Cs4CaI6 (#229) | ML-r²SCAN+rVV10 | theoretical density: 4.0 g/cm³
OsSbS (#14) | ML-r²SCAN | phonon free energy at 200 K: 26 meV per atom
LaMgIrIn3 (Pmma) | ML-r²SCAN | C_abs/V of a small sphere in water (700–1350 nm): 3.8 μm²/μm³
Zr2MnIr3Si4 (#115) | ML-r²SCAN | absorptive part ε2 of the interband dielectric function averaged from 800 to 2500 nm: 32
Mg3SrPa2O9 (#5) | ML-r²SCAN shifted to the HSE06 gap | ideal solar conversion efficiency of a 0.5 micron thick PV cell without phonon-assisted absorption: 0 %
Cs8KNa3H3ClO4 (#63) | ML-r²SCAN+rVV10 | spacing of the two lowest CBs: 0.1 eV
Ce3Y4Hf9P4N6 (#164) | ML-r²SCAN | average volume per atom: 18 Å³ per atom
SiV4N4O4 (#216) | ML-r²SCAN | μ_0M_s: 0.24 T